Estimates from a network trained on simulations for materials that may not exist:

Q: What does ML-DFT-r2SCAN give for a-Si0.53Y0.38Ti0.09O1.431N0.253 (remark: a learned potential made the glass)?
A: The energy of formation per atom is -3.0 eV/atom.

Task: estimate the ML-DFT-r2SCAN result for amorphous 61.1SiO2·20.8Sc2O3·18.1Ta2O5 (remark: a learned potential made the glass).
Answer: energy of formation per atom -3.1 eV/atom

Task: estimate the ML-r2SCAN+D3 result for a-Ge18As14S68 (remark: a learned potential made the glass).
Answer: energy of formation per atom -0.2 eV/atom

Task: estimate the ML-DFT-r2SCAN result for amorphous SiTaScOxNy (Si:Ta:Sc = 85:9:6, O:N = 91:9) (remark: a learned potential made the glass).
Answer: energy of formation per atom -2.7 eV/atom

Q: What does ML-DFT-r2SCAN give for amorphous 65.5SiO2·17Ta2O5·17.5MgO (remark: a learned potential made the glass)?
A: The energy of formation per atom is -2.9 eV/atom.

Task: estimate the ML-r2SCAN+D3 result for amorphous Ge7Si11Se76S6 (remark: a learned potential made the glass).
Answer: energy of formation per atom -0.1 eV/atom

Q: What does ML-r2SCAN+D3 give for amorphous Sb19Ge18Te55Se8 (remark: a learned potential made the glass)?
A: The energy of formation per atom is 0.0 eV/atom.

Task: estimate the ML-DFT-r2SCAN result for amorphous 33.3La2O3·29.3Al2O3·37.4SiO2 (remark: a learned potential made the glass).
Answer: energy of formation per atom -3.4 eV/atom

Q: What does ML-r2SCAN+D3 give for amorphous Ti8Ga17Te52Se23 (remark: a learned potential made the glass)?
A: The energy of formation per atom is -0.3 eV/atom.

Q: What does ML-r2SCAN+D3 give for a-Ge41Sb9S50 (remark: a learned potential made the glass)?
A: The energy of formation per atom is -0.2 eV/atom.

Task: estimate the ML-r2SCAN+D3 result for a-Y7Ge9As7S77 (remark: a learned potential made the glass).
Answer: energy of formation per atom -0.2 eV/atom

Q: What does ML-DFT-r2SCAN give for amorphous 70.5SrO·24.2SiO2·5.3Y2O3 (remark: a learned potential made the glass)?
A: The energy of formation per atom is -3.2 eV/atom.

Task: estimate the ML-r2SCAN+D3 result for a-Ga16As12Sb20Se52 (remark: a learned potential made the glass).
Answer: energy of formation per atom -0.3 eV/atom

Task: estimate the ML-DFT-r2SCAN result for amorphous 50.4La2O3·49.6SiO2 (remark: a learned potential made the glass).
Answer: energy of formation per atom -3.5 eV/atom

Q: What does ML-r2SCAN+D3 give for amorphous As47Ge14Si9Se25Te5 (remark: a learned potential made the glass)?
A: The energy of formation per atom is 0.0 eV/atom.

Q: What does ML-DFT-r2SCAN give for amorphous Se81Ta14Y5 oxynitride with 18% N (remark: a learned potential made the glass)?
A: The energy of formation per atom is -1.6 eV/atom.